According to ML-GGA-PBEsol, the CCa₂(0001) surface (space group R-3m) has a work function of 3.25 eV.